Surrogate-model predictions

* 4H-SiC, B substituting for Si paired with substitutional Sb on the C sublattice: surrogate HSE06 binding energy for all-neutral constituents 4.73 eV
* monoclinic ZrO2, In_Zr-Mn_i pair: surrogate HSE06 binding energy associated with In_Zr(-1) + Mn_i(+4) → In_Zr–Mn_i(+3) 1.26 eV
* h-BN, Cl_N substitution next to Ga replacing a B atom: surrogate HSE06 binding energy (positive if they attract) (Fermi level at the conduction band's bottom) 2.43 eV
* Al2O3 [C2/m], Nb_Al bound to a nearest-neighbour Al vacancy carrying total charge -1, θ-phase: ML-HSE06 activation energy for migration 2.82 eV
* wurtzite AlN, As on N's site next to Sb on Al's site: ML-HSE06 binding energy (positive if they attract) (As_N(0) + Sb_Al(-1) → As_N–Sb_Al(-1)) 0.86 eV
* diamond-cubic Ge [Fd-3m], Bi_Ge substitution next to F replacing a Ge atom: surrogate HSE06 (remark: shallow levels aren't counted) transition level above valence band (+2/+1) 0.22 eV
* Hf0.5Zr0.5O2 in hafnia's polar orthorhombic form, with Hf and Zr in alternate (001) planes, B_Hf-F_i pair: surrogate HSE06 energy lowering upon pairing, B_Hf(-1) + F_i(-1) → B_Hf–F_i(-2) 0.52 eV
* 2H-WSe2 [P63/mmc], Na on W's site next to interstitial H: estimated HSE06 (remark: shallow levels aren't counted) -1/-2 charge-state transition energy above the VBM 0.71 eV